Estimated by a model fitted to DFT

With estimated r2SCAN+rVV10, we obtain for LaPd3 (100) grown on NdSe2 (100) (remark: this method failed a lab check: work of separation) a separation work of 2 J/m². Calculations on LiGa (110) grown on KSmS2 (10-14) with estimated r2SCAN+rVV10 (remark: this method failed a lab check: work of separation) yield a separation work of 0.6 J/m². With estimated r2SCAN+rVV10, we obtain for CuCl (110) grown on Rb2Te (110) a separation work of 0.4 J/m². With estimated r2SCAN+rVV10, we obtain for Ti5Te4 (100) grown on TaTe2 (20-1) a separation work of 0.4 J/m². Calculations on NaCl (100) grown on ZnAl2Se4 (001) with estimated r2SCAN+rVV10 yield a separation work of 0.5 J/m². With estimated r2SCAN+rVV10, we obtain for Rh(001) on CdF2(111) (fluorite structure) (remark: this method failed a lab check: a work of adhesion's change between two substrates) an ideal work of separation (W_sep) of 1 J/m². Calculations on Nb2GaC (0001) grown on HfMo2 (111) with estimated r2SCAN+rVV10 yield a separation work of 6 J/m². With estimated r2SCAN+rVV10, we obtain for Pnma FeB(210) on Fm-3m ScSb(100) a separation work of 2 J/m².